Approximate values from a learned model for possibly hypothetical materials (not calculations):

* Mn<sub>2</sub>GeSi<sub>4</sub>O<sub>12</sub> (P-1, triclinic), temp. 300 K: ML-r²SCAN+U isotopically pure lattice thermal conductivity 3.0 W/(m K)
* zinc phosphide (Zn<sub>3</sub>P<sub>2</sub>) (Ia-3, cubic): ML-DFT (r2SCAN) mean lattice thermal conductivity with one isotope of each element at 300 K by the Boltzmann equation in r2SCAN 1.9 W/(m K)
* Na<sub>3</sub>Al<sub>2</sub>P<sub>3</sub>O<sub>12</sub> (Ia-3d, cubic), temp. 300 K: ML-DFT (r2SCAN) isotopically pure lattice thermal conductivity 5 W/(m K)
* Sr2ScTaO6 (P21/c), temperature: 300: ML-DFT (r2SCAN) mean lattice thermal conductivity with one isotope of each element at 300 K by the Boltzmann equation in r2SCAN 3 W/(m K)
* lanthanum cadmium tin arsenide (LaCdSnAs<sub>3</sub>) (C2/c, monoclinic): ML-r²SCAN+rVV10 mean lattice thermal conductivity with one isotope of each element at 300 K by the Boltzmann equation in r2SCAN 1.5 W/(m K)
* silver magnesium gallium selenide (AgMgGaSe<sub>3</sub>) (Cm, monoclinic), temp. 300 K: ML-r²SCAN+rVV10 isotopically pure lattice thermal conductivity 1.5 W/(m K)
* TbNaSiO<sub>4</sub> (Pnma, orthorhombic), temp. 300 K: ML-DFT (r2SCAN) isotopically pure lattice thermal conductivity 5 W/(m K)
* CuSiO<sub>3</sub> (Pmma, orthorhombic), temp. 300 K: ML-r²SCAN+rVV10 isotopically pure lattice thermal conductivity 11 W/(m K)
* barium lanthanum silver fluoride (Ba<sub>2</sub>LaAgF<sub>8</sub>) (I4/mmm, tetragonal): ML-DFT (r2SCAN) mean lattice thermal conductivity with one isotope of each element at 300 K by the Boltzmann equation in r2SCAN 1.9 W/(m K)
* BaCaFe10Ni3O20 (P-1), at 300 K: ML-r²SCAN+U isotopically pure lattice thermal conductivity 6 W/(m K)
* Bi<sub>2</sub>Pb<sub>5</sub>Te<sub>2</sub>Se<sub>6</sub> (P-3m1, trigonal), temp. 300 K: ML-DFT (r2SCAN) isotopically pure lattice thermal conductivity 0.9 W/(m K)
* BiSb<sub>3</sub>O<sub>9</sub> (Cmcm, orthorhombic), temp. 300 K: ML-DFT (r2SCAN) isotopically pure lattice thermal conductivity 7 W/(m K)
* CuIn2PSe2 (I-4m2), at 300 K: ML-DFT (r2SCAN) isotopically pure lattice thermal conductivity 9 W/(m K)
* AlZnSbTe (R3m, rhombohedral), temp. 300 K: ML-DFT (r2SCAN) isotopically pure lattice thermal conductivity 17 W/(m K)
* SrMgS<sub>2</sub>O<sub>8</sub> (R-3, rhombohedral), temp. 300 K: ML-DFT (r2SCAN) isotopically pure lattice thermal conductivity 2.2 W/(m K)
* Sr2TeCl2 (P-1): ML-r²SCAN+rVV10 mean lattice thermal conductivity with one isotope of each element at 300 K by the Boltzmann equation in r2SCAN 1.8 W/(m K)
* strontium cesium arsenide (SrCsAs) (Pnma, orthorhombic), temp. 300 K: ML-r²SCAN+rVV10 isotopically pure lattice thermal conductivity 0.8 W/(m K)
* TlBiS2 (Pm), temperature: 300: ML-DFT (r2SCAN) mean lattice thermal conductivity with one isotope of each element at 300 K by the Boltzmann equation in r2SCAN 1.0 W/(m K)
* Li4HfTe4 (I-42m), at 300 K: ML-r²SCAN+rVV10 isotopically pure lattice thermal conductivity 1.5 W/(m K)
* TcCdO<sub>4</sub>Br (I2<sub>1</sub>3, cubic), temp. 300 K: ML-DFT (r2SCAN) isotopically pure lattice thermal conductivity 0.6 W/(m K)
* potassium sodium chromium fluoride (K<sub>2</sub>NaCrF<sub>6</sub>) (P6<sub>3</sub>, hexagonal), temp. 300 K: ML-r²SCAN+U isotopically pure lattice thermal conductivity 1.1 W/(m K)
* SnCaTeO<sub>6</sub> (P-6c2, hexagonal): ML-DFT (r2SCAN) mean lattice thermal conductivity with one isotope of each element at 300 K by the Boltzmann equation in r2SCAN 11 W/(m K)
* Ba2As6O11 (Cmcm), at 300 K: ML-DFT (r2SCAN) isotopically pure lattice thermal conductivity 1.1 W/(m K)
* HgCu<sub>2</sub>SiSe<sub>3</sub>S (Cm, monoclinic): ML-DFT (r2SCAN) mean lattice thermal conductivity with one isotope of each element at 300 K by the Boltzmann equation in r2SCAN 1.2 W/(m K)
* HfGe<sub>2</sub>Te<sub>2</sub>O<sub>2</sub> (C2/m, monoclinic), temp. 300 K: ML-r²SCAN+rVV10 isotopically pure lattice thermal conductivity 4 W/(m K)
* Hf<sub>2</sub>Sr<sub>2</sub>Sb<sub>3</sub>PO<sub>16</sub> (P-1, triclinic), temp. 300 K: ML-DFT (r2SCAN) isotopically pure lattice thermal conductivity 2.2 W/(m K)
* La3GdO6 (R-3): ML-DFT (r2SCAN) mean lattice thermal conductivity with one isotope of each element at 300 K by the Boltzmann equation in r2SCAN 7 W/(m K)
* Na2MgSiS4 (I-42m): ML-DFT (r2SCAN) mean lattice thermal conductivity with one isotope of each element at 300 K by the Boltzmann equation in r2SCAN 1.8 W/(m K)
* ZrZnSiNiO6 (P1), at 300 K: ML-r²SCAN+U isotopically pure lattice thermal conductivity 5 W/(m K)
* Na<sub>2</sub>FrSbS<sub>4</sub> (I-42m, tetragonal), temperature: 300: ML-DFT (r2SCAN) mean lattice thermal conductivity with one isotope of each element at 300 K by the Boltzmann equation in r2SCAN 0.7 W/(m K)
* magnesium fluoride (MgF<sub>2</sub>) (I-42m, tetragonal): ML-DFT (r2SCAN) mean lattice thermal conductivity with one isotope of each element at 300 K by the Boltzmann equation in r2SCAN 10 W/(m K)
* Bi<sub>3</sub>Ga<sub>13</sub>BaAs<sub>10</sub>Te (P2<sub>1</sub>, monoclinic), temperature: 300: ML-DFT (r2SCAN) mean lattice thermal conductivity with one isotope of each element at 300 K by the Boltzmann equation in r2SCAN 4 W/(m K)